Values estimated by a neural network for possibly hypothetical materials (not simulated directly).

formula; space group; system; method; remark; result
CuMg2GaSe4; I-42m, no. 121; aluminum-on-gallium substitution (Al_Ga); ML-HSE06 hybrid DFT; further charges may be stable; transition level above valence band (0/-1) 2.49 eV
apatite-type Sr10(PO4)6S; -; -; ML-r2SCAN meta-GGA; -; energy of formation -3.12 eV/atom